The (110) surface of Ge8Zn [I4/mmm] was studied in ML-RPBE, where its adsorption energy of H by RPBE equals -0.04 eV.
The (101) surface plane of Gd5Sn3O [I4/mcm, no. 140] was studied in ML-DFT-r2SCAN, where its adsorption energy of Cl by r2SCAN equals -3.27 eV.
The (001) surface of Zn3V2WO10 [P21/c] was studied in ML-DFT-r2SCAN, where its adsorption energy of OOH by r2SCAN equals 3.52 eV.
Within ML-RPBE, the (10-12) surface of Ti3NbIn2 [P-3m1] is found to have an adsorption energy of CO by RPBE of -2.61 eV.
The (10-14) surface plane of AmNiO3 [R-3c, no. 167] was studied in ML-RPBE, where its adsorption energy of Cl by RPBE equals -0.06 eV.
Within ML-DFT-r2SCAN, the (111) surface plane of CoZn2 [Fm-3m, no. 225] is found to have an adsorption energy of CH3 by r2SCAN of 0.63 eV.
The (10-2) surface of Hf2Zr3Sc5Mn5Al15 [P2/m] was studied in ML-RPBE, where its adsorption energy of N by RPBE equals -1.91 eV.
Within ML-RPBE, the (10-1) surface plane of La4IrPt [C2/c, no. 15] is found to have an adsorption energy of CH3 by RPBE of 0.39 eV.
The (110) surface plane of B2 RhZn was studied in an ML model of the study of adsorption in HSE06+D4 (starting from r2SCAN's structures), where its adsorption energy of H by HSE06+D4 equals -0.87 eV.
Within ML-DFT-r2SCAN, the (001) surface plane of DyGa4Fe10Co15 [I4/m, no. 87] is found to have an adsorption energy of N by r2SCAN of -1.34 eV.
Within ML-BEEF-vdW, on RPBE's structures, the (010) surface of Y6Cu2S [P21/c] is found to have an adsorption energy of H by BEEF-vdW of -1.03 eV.
The (112) surface plane of PmAgSb2 [P4/nmm, no. 129] was studied in ML-DFT-r2SCAN, where its adsorption energy of OOH by r2SCAN equals 2.38 eV.
Within ML-BEEF-vdW, on RPBE's structures, the (10-11) surface plane of TaCo2 [P6/mmm, no. 191] is found to have an adsorption energy of O by BEEF-vdW of -1.73 eV.
Within ML-RPBE, the (102) surface of Ce3SbSe4 [I-42m] is found to have an adsorption energy of H by RPBE of 0.02 eV.
The (111) surface plane of pyrite-type ruthenium dioxide was studied in ML-BEEF-vdW, on RPBE's structures, where its adsorption energy of H by BEEF-vdW equals -0.72 eV.
The (0001) surface plane of Th2Nb5Mo2N6 [R3m, no. 160] was studied in ML-RPBE, where its adsorption energy of CO by RPBE equals -1.64 eV.